These calculated values have been blurred a little, so none is exact

Task: estimate the approximate HSE06 result for a C_O substitution paired with strontium on the hafnium site in baddeleyite-type HfO2.
Answer: energy gain upon C_O(-2) + Sr_Hf(-2) → C_O–Sr_Hf(-4) -1.45 eV